Surrogate-model predictions for real and hypothetical materials (not calculations).

- crystalline Ru3Al on amorphous Al2O3: ML-r2SCAN (remark: a learned potential made the glass; this method failed a lab check) effective workfunction Φ_eff 4.68 eV
- largely disordered OsPb on amorphous HfO2 with 2 O/nm² between them: ML-r2SCAN (remark: a learned potential made the glass; this method failed a lab check) effective workfunction Φ_eff 4.53 eV